Machine-learning estimates, not calculations

[ML-r²SCAN] ZnSe, Si diffusing interstitially, q = +4: migration barrier = 1.81 eV
[ML-estimated r²SCAN] GaN (P63mc), Na migration by the vacancy mechanism, wurtzite, on Ga's site, paired with a vacancy of Ga, charge -5: migration barrier = 2.24 eV
[ML-r²SCAN] GeO2 (P3121), Fe migration by the interstitial mechanism, α-quartz, charge 0: migration barrier = 0.39 eV
[surrogate r²SCAN] GaAs (F-43m), S migration by the interstitial mechanism, zinc-blende, charge +2: migration barrier = 1.21 eV